Task: estimate the ML-r²SCAN result for Cu4FeIn3Te8 in P-4.
Answer: mean electron mass 2.70 m_e

Task: estimate the ML-r²SCAN+U result for NaRb2MoF6 in Fm-3m.
Answer: mean electron mass 0.55 m_e

Task: estimate the ML-r²SCAN result for Y3ScIn2Se3S6 in P4/mbm.
Answer: mean electron mass 0.81 m_e

Q: What does ML-r²SCAN give for KZnRhF6 in Imma?
A: The mean electron mass is 2.42 m_e.

Q: What does ML-r²SCAN+rVV10 give for Co3InSnS2 in R-3m?
A: The mean electron mass is 1.99 m_e.

Task: estimate the ML-r²SCAN result for Cs4TeO5 in C2/c.
Answer: mean electron mass 0.51 m_e

Q: What does ML-r²SCAN+rVV10 give for Sb6O13 in Cm?
A: The mean electron mass is 0.85 m_e.

Q: What does ML-r²SCAN give for Mn4SbAs3At4O8 in P-1?
A: The mean electron mass is 1.22 m_e.

Q: What does ML-r²SCAN give for Ba5Hf2S11 in P-1?
A: The mean electron mass is 0.78 m_e.

Q: What does ML-r²SCAN+rVV10 give for Sc3InTe6 in Cmc2_1?
A: The mean electron mass is 0.80 m_e.

Task: estimate the ML-r²SCAN+rVV10 result for C30H44P2PtS2 in P-1.
Answer: mean electron mass 6.7 m_e

Task: estimate the ML-r²SCAN+rVV10 result for Rb2H4TeO6 in C2/c.
Answer: mean electron mass 0.57 m_e

Task: estimate the ML-r²SCAN result for Li2Na2TiS4 in P4/mcc.
Answer: mean electron mass 2.67 m_e

Task: estimate the ML-r²SCAN+rVV10 result for K2YPuTe4 in P2/m.
Answer: mean electron mass 13.1 m_e

Task: estimate the ML-r²SCAN result for K2LiAlF6 in R-3m.
Answer: mean electron mass 0.58 m_e

Q: What does ML-r²SCAN give for GaCr3Se5 in C2/m?
A: The mean electron mass is 1.72 m_e.